Machine-learning estimates for real and hypothetical materials (not first-principles results)

* Cu2Bi6Te3Se (R-3m, no. 166): ML-r2SCAN+rVV10 shear modulus 18.6 GPa
* SrFe4Pd (Cmcm, no. 63): ML-DFT-r2SCAN formation energy from the elements 0.10 eV per atom
* Se7H3OBrF2 (P-1): ML-r2SCAN+rVV10 formation energy from the elements -0.60 eV per atom
* ScSi2 (I41/amd), (112) surface: ML-DFT-r2SCAN workfunction 4.19 eV